* crystalline CdNb on amorphous Al2O3 with 2 O/nm² between them: ML-DFT (r2SCAN) (remark: a learned potential made the glass; this method failed a lab check) effective work function 4.05 eV
* CuZr/amorphous HfSiO4 gate stack: ML-DFT (r2SCAN) (remark: a learned potential made the glass; this method failed a lab check) effective work function 3.94 eV
* crystalline Ta3Lu on amorphous HfSiO4 with 2 O/nm² between them: ML-DFT (r2SCAN) (remark: a learned potential made the glass; this method failed a lab check) effective work function 3.98 eV
* La3Ti/amorphous ZrO2 gate stack, with 2 O/nm² at the interface: ML-DFT (r2SCAN) (remark: a learned potential made the glass; this method failed a lab check) effective work function 3.51 eV
* AlMg/amorphous Al2O3 gate stack, with 4.5 O/nm² at the interface: ML-DFT (r2SCAN) (remark: a learned potential made the glass; this method failed a lab check) effective work function 3.28 eV
* AuSc/amorphous SiO2 gate stack: ML-DFT (r2SCAN) (remark: a learned potential made the glass; this method failed a lab check) effective work function 3.46 eV
* Sb3Mo/amorphous HfO2 gate stack: ML-DFT (r2SCAN) (remark: a learned potential made the glass; this method failed a lab check) effective work function 4.63 eV
* crystalline Ti3ScC4/amorphous Al2O3 gate stack, with 7 O/nm² at the interface: ML-DFT (r2SCAN) (remark: a learned potential made the glass; this method failed a lab check) effective work function 4.37 eV
* Tl3Sn/amorphous ZrO2 gate stack: ML-DFT (r2SCAN) (remark: a learned potential made the glass; this method failed a lab check) effective work function 3.98 eV
* crystalline NbTa/amorphous ZrO2 gate stack: ML-DFT (r2SCAN) (remark: a learned potential made the glass; this method failed a lab check) effective work function 3.63 eV
* CaHf/amorphous SiO2 gate stack: ML-DFT (r2SCAN) (remark: a learned potential made the glass; this method failed a lab check) effective work function 2.98 eV
* largely disordered Cd3Ca on amorphous HfO2: ML-DFT (r2SCAN) (remark: a learned potential made the glass; this method failed a lab check) effective work function 3.44 eV
* AuTi/amorphous Al2O3 gate stack, with 2 O/nm² at the interface: ML-DFT (r2SCAN) (remark: a learned potential made the glass; this method failed a lab check) effective work function 4.12 eV
* AlCa/amorphous HfO2 gate stack: ML-DFT (r2SCAN) (remark: a learned potential made the glass; this method failed a lab check) effective work function 3.23 eV
* crystalline Mo3NbN4/amorphous Al2O3 gate stack: ML-DFT (r2SCAN) (remark: a learned potential made the glass; this method failed a lab check) effective work function 3.59 eV
* WTa/amorphous ZrO2 gate stack: ML-DFT (r2SCAN) (remark: a learned potential made the glass; this method failed a lab check) effective work function 3.96 eV
* crystalline Ti3BaC4/amorphous HfSiO4 gate stack: ML-DFT (r2SCAN) (remark: a learned potential made the glass; this method failed a lab check) effective work function 3.79 eV
* InPt on amorphous HfO2: ML-DFT (r2SCAN) (remark: a learned potential made the glass; this method failed a lab check) effective work function 4.19 eV
* largely disordered AgAl/amorphous HfO2 gate stack, with 7 O/nm² at the interface: ML-DFT (r2SCAN) (remark: a learned potential made the glass; this method failed a lab check) effective work function 3.87 eV
* crystalline Nb3HfC4/amorphous ZrO2 gate stack, with 2 O/nm² at the interface: ML-DFT (r2SCAN) (remark: a learned potential made the glass; this method failed a lab check) effective work function 3.77 eV
* crystalline RuZrC2/amorphous Al2O3 gate stack, with 4.5 O/nm² at the interface: ML-DFT (r2SCAN) (remark: a learned potential made the glass; this method failed a lab check) effective work function 4.10 eV
* crystalline Hf3VN4 on amorphous ZrO2 with 2 O/nm² between them: ML-DFT (r2SCAN) (remark: a learned potential made the glass; this method failed a lab check) effective work function 3.64 eV
* crystalline NbW/amorphous ZrO2 gate stack: ML-DFT (r2SCAN) (remark: a learned potential made the glass; this method failed a lab check) effective work function 3.79 eV
* AuCd/amorphous Al2O3 gate stack: ML-DFT (r2SCAN) (remark: a learned potential made the glass; this method failed a lab check) effective work function 4.14 eV